Calculated results with some random noise added

When a defect pair of an O monovacancy and an In substitutional on Hf (V(O)–In(Hf)) in m-hafnium dioxide is calculated with approximate HSE, the E_bind (energy released on pairing) for In(Hf)^- + V(O)^0 ⇌ (In(Hf)–V(O))^- is 1.95 eV.